These calculated values have been blurred a little, so none is exact

## silicon, substitutional Te on the Si site and substitutional Sb on the Si site on neighbouring sites
approximate HSE06 results
association energy for Sb_Si(+1) + Te_Si(+2) → Sb_Si–Te_Si(+3): -0.74 eV

## HfSiO4 (I41/amd), F at a site normally held by O and a vacancy left by a missing O atom on neighbouring sites
approximate HSE06 results
-1/-2 ionization level above the VBM: 6.69 eV

## α-Al2O3 (R-3c), vacancy on the O sublattice in the first coordination shell of Mg occupying one Al site
approximate HSE06 results
binding energy at E_F = the valence band's top: 0.26 eV

## bixbyite Y2O3, first-neighbour pair formed by a vacant O site and the H interstitial
approximate HSE06 results
position of the -1/-2 level above the VBM: 5.65 eV